ML-r2SCAN+rVV10 predicts that non-crystalline Si-Ge-La-O (cation ratio Si:Ge:La = 40:30:30) (remark: a learned potential made the glass) has a formation energy of -2.8 eV/atom.
ML-r2SCAN+rVV10 gives non-crystalline Al₃₆.₆La₄.₉Hf₃.₁O₂₉.₄N₂₆ (remark: a learned potential made the glass) a formation energy of -2.4 eV/atom.
ML-r2SCAN+rVV10 gives non-crystalline Zn-Sn-In-Ga-O (cation ratio Zn:Sn:In:Ga = 32:30:29:9) (remark: a learned potential made the glass) a formation energy of -1.7 eV/atom.
ML-r2SCAN meta-GGA predicts that amorphous iron-yttrium-silicon (61 at.% Fe, 22 at.% Y and 17 at.% Si) (remark: a learned potential made the glass) has a formation energy of -0.1 eV/atom.
ML-r2SCAN+rVV10 gives non-crystalline Al-La-Y-Ti-O (cation ratio Al:La:Y:Ti = 61:26:10:3) (remark: a learned potential made the glass) a formation energy of -3.5 eV/atom.
ML-r2SCAN+rVV10 gives non-crystalline aluminum-silicon-hydrogen (60 at.% Al, 16 at.% Si and 24 at.% H, 2.333 g/cm3) (remark: a learned potential made the glass) a formation energy of 0.1 eV/atom.
ML-r2SCAN+rVV10 gives amorphous Ta38Hf32Si19Zr11 oxide (remark: a learned potential made the glass) a formation energy of -3.3 eV/atom.
ML-r2SCAN+rVV10 gives non-crystalline Li/Ca-doped SiO₂ (19 cation % Li and 5 cation % Ca) (remark: a learned potential made the glass) a formation energy of -2.9 eV/atom.
ML-r2SCAN+rVV10 predicts that amorphous Ga95Fe5 oxide (remark: a learned potential made the glass) has a formation energy of -2.0 eV/atom.
ML-r2SCAN+rVV10 predicts that non-crystalline IGO (Ga:In = 55:45) (remark: a learned potential made the glass) has a formation energy of -1.9 eV/atom.
ML-r2SCAN+rVV10 predicts that amorphous lanthanum-germanium-silicon (61 at.% La, 27 at.% Ge and 12 at.% Si) (remark: a learned potential made the glass) has a formation energy of -0.6 eV/atom.
ML-r2SCAN+rVV10 gives non-crystalline Nb₁₅.₉Ti₁₀.₈Si₇.₁O₄₇.₇N₁₈.₅ (remark: a learned potential made the glass) a formation energy of -2.5 eV/atom.
ML-r2SCAN+rVV10 predicts that non-crystalline Pb-B-Si-P-O (cation ratio Pb:B:Si:P = 44:24:22:10) (remark: a learned potential made the glass) has a formation energy of -2.2 eV/atom.
ML-r2SCAN+rVV10 predicts that amorphous Zr97Sr3 oxide (remark: a learned potential made the glass) has a formation energy of -3.7 eV/atom.
ML-r2SCAN+rVV10 predicts that non-crystalline Te-Ba-O (cation ratio Te:Ba = 55:45) (remark: a learned potential made the glass) has a formation energy of -2.0 eV/atom.
ML-r2SCAN+rVV10 predicts that non-crystalline Sn-Zn-Hf-In-O (cation ratio Sn:Zn:Hf:In = 47:39:8:6) (remark: a learned potential made the glass) has a formation energy of -1.9 eV/atom.
ML-r2SCAN+rVV10 predicts that non-crystalline Sn-Zr-In-O (cation ratio Sn:Zr:In = 71:22:7) (remark: a learned potential made the glass) has a formation energy of -2.2 eV/atom.
ML-r2SCAN+rVV10 predicts that non-crystalline W₂₃Mg₉.₆Y₁.₇O₃₄.₁N₃₁.₅ (remark: a learned potential made the glass) has a formation energy of -1.7 eV/atom.
ML-r2SCAN+rVV10 predicts that non-crystalline silicon-tellurium (68 at.% Si and 32 at.% Te) (remark: a learned potential made the glass) has a formation energy of 0.1 eV/atom.
ML-r2SCAN+rVV10 gives amorphous Al50K25Si25 oxide (remark: a learned potential made the glass) a formation energy of -3.0 eV/atom.
ML-r2SCAN+rVV10 gives non-crystalline germanium-silicon-tellurium-selenium (60 at.% Ge, 3 at.% Si, 19 at.% Te and 18 at.% Se) (remark: a learned potential made the glass) a formation energy of 0.0 eV/atom.
ML-r2SCAN+rVV10 gives amorphous As56Sb9P8Te27 (remark: a learned potential made the glass) a formation energy of 0.1 eV/atom.
ML-r2SCAN+rVV10 predicts that amorphous Ga55Ni28Li9P8 oxide (remark: a learned potential made the glass) has a formation energy of -2.0 eV/atom.
ML-r2SCAN+rVV10 gives non-crystalline W-Sr-O (cation ratio W:Sr = 52:48) (remark: a learned potential made the glass) a formation energy of -2.8 eV/atom.